These calculated values have been blurred a little, so none is exact

baddeleyite-type hafnium oxide, vacancy–Li defect pair (v_{Hf}–Li_{i}) by approximate HSE06 hybrid DFT (remark: the host may rearrange around v_Hf–Li_i(+2); a lower state of v_Hf–Li_i(+2) may be missing; the host may rearrange around v_Hf–Li_i(+1)) => trap level E_t − E_v (+1/+2) -0.31 eV
theta-alumina, vacancy–H defect pair (v_{Al}–H_{i}) by approximate HSE06 hybrid DFT => trap level E_t − E_v (0/+1) -0.12 eV